# A fitted model's guesses for known or invented materials (not calculations)

Formula; Space group; Case; Theory; Work function [eV]
SrRh6Sn6(010) surface; Immm; -; ML-r²SCAN+rVV10; 4.01
Hf10Th12MgAl; C2/m; (001) surface; ML-r²SCAN; 3.43